A fitted model's guesses for possibly hypothetical materials (not first-principles results).

Within ML-r²SCAN + spin-orbit coupling, FrBiMgTe3 [P21/m] is found to have a spin splitting ΔE_VB of 0.00 meV.